Neural-network predictions for materials that may not exist

We ran ML-r²SCAN on monoclinic BaFe2Ge2 (P21/c) and found that its v_F,rms is 1.73 ×10⁵ m/s.